- Hf5N2 (C2/c): ML-DFT-r2SCAN minimum plasma frequency 2.03 eV
- La2AgY (Amm2, orthorhombic): ML-DFT-r2SCAN minimum plasma frequency 2.18 eV
- LaIr3PtB (P6/mmm, hexagonal): ML-DFT-r2SCAN minimum plasma frequency 3.64 eV
- Sr4Zn3In2Ga3Ge8 (C2): ML-DFT-r2SCAN minimum plasma frequency 1.15 eV
- AgSb4 (C2/m, monoclinic): ML-DFT-r2SCAN minimum plasma frequency 4.12 eV
- SrBi3Ga4O14 (C2, monoclinic): ML-DFT-r2SCAN minimum plasma frequency 0.68 eV
- In4Fe3Te10Pt (Pmm2): ML-r2SCAN+rVV10 minimum plasma frequency 0.35 eV
- Y6Sc2Ge4Pd9Pt3 (Cc, monoclinic): ML-DFT-r2SCAN minimum plasma frequency 1.67 eV
- YPdCu4 (P-6m2, hexagonal): ML-DFT-r2SCAN minimum plasma frequency 4.30 eV
- Mo3Ir3Pt (P63/m, hexagonal): ML-r2SCAN+rVV10 minimum plasma frequency 3.13 eV
- Ca5Rh2Pt (I4/mcm): ML-DFT-r2SCAN minimum plasma frequency 2.13 eV
- PmY8Si4Ni7 (Cmmm, orthorhombic): ML-DFT-r2SCAN minimum plasma frequency 1.46 eV
- Ca2Pd5Ge3 (Ibam, orthorhombic): ML-DFT-r2SCAN minimum plasma frequency 2.71 eV
- BaAg2In6 (P4/mmm, tetragonal): ML-DFT-r2SCAN minimum plasma frequency 3.61 eV
- HfMgCr (Imma): ML-DFT-r2SCAN minimum plasma frequency 2.00 eV
- Ni4Rh2Cu3 (C2/m): ML-DFT-r2SCAN minimum plasma frequency 4.11 eV
- FeNi2Rh (I-4m2): ML-DFT-r2SCAN minimum plasma frequency 5.13 eV
- MnIn (I41/amd, tetragonal): ML-DFT-r2SCAN minimum plasma frequency 4.14 eV
- Mn2RhCu6 (P-1, triclinic): ML-DFT-r2SCAN minimum plasma frequency 3.37 eV
- NbYAs2 (Pnma, orthorhombic): ML-DFT-r2SCAN minimum plasma frequency 1.42 eV
- Pd3S (Cmcm, orthorhombic): ML-DFT-r2SCAN minimum plasma frequency 2.22 eV
- Sr10Sc9Ge13Se4 (I4/mcm): ML-DFT-r2SCAN minimum plasma frequency 0.56 eV
- NiTiAu4Pd2 (P4/mmm): ML-DFT-r2SCAN minimum plasma frequency 3.10 eV
- Sc6Ge2Si (R-3m): ML-DFT-r2SCAN minimum plasma frequency 1.76 eV
- Zr2Ti2As3 (C2/m, monoclinic): ML-DFT-r2SCAN minimum plasma frequency 2.20 eV
- Hf3La4Ca (Immm): ML-DFT-r2SCAN minimum plasma frequency 2.01 eV
- Al5Pd9P7 (Amm2, orthorhombic): ML-DFT-r2SCAN minimum plasma frequency 2.15 eV
- Zr2Be16Fe7Cu (I4/mmm, tetragonal): ML-DFT-r2SCAN minimum plasma frequency 2.68 eV
- Ga2AuAlBi4 (I-42m): ML-DFT-r2SCAN minimum plasma frequency 1.90 eV
- Ca3Y4ZrN6 (I-42m): ML-r2SCAN+rVV10 minimum plasma frequency 1.38 eV
- Pr2Cu5B4 (C2/m, monoclinic): ML-DFT-r2SCAN minimum plasma frequency 2.45 eV
- HfCu6Si2 (Immm, orthorhombic): ML-DFT-r2SCAN minimum plasma frequency 3.79 eV